ML-r²SCAN+rVV10 predicts that NH4TaO2(SO4)·3H2O (space group P21) has a mean electron mass of 5.5 m_e. an ML model of a dielectric-dependent hybrid + spin-orbit coupling predicts that the β-Ga2O3–β-Al0.75In0.5Ga0.75O3 heterointerface, coherently strained to (010)-oriented β-Al0.25Ga1.75O3 (remark: this method failed a lab check) has a hole barrier from the first layer into the second of -0.08 eV. ML-HSE06 on a learned potential's paths predicts that migration of the Zr vacancy in CrZr7(P2O7)8 (space group P-1) (ion charge: 2, path: the easiest) has a migration barrier of 2.52 eV. ML-RPBE predicts that the (010) face of VO(AsO4) (space group P-1) has an adsorption energy of C by RPBE of 4.17 eV. ML-r²SCAN+rVV10 with HSE06 band edges predicts that monolayer MoS2 on Pt(100) (remark: this method failed a lab check) has an electron barrier of 0.91 eV. ML-DFT-r2SCAN predicts that the ScAuGe(100) surface (space group Pnma) has a work function of 2.74 eV. ML-r²SCAN+rVV10 predicts that a-Bi2O3–PbO–Ga2O3 (30.5 mol% Bi2O3, 58.2 mol% PbO, 11.3 mol% Ga2O3) (remark: a learned potential made the glass) has a density of 7.90 g/cm³. ML-DFT-r2SCAN predicts that Ca2Si (space group I-42d) (remark: without LO-TO splitting) has a top optical phonon of 259 cm-1.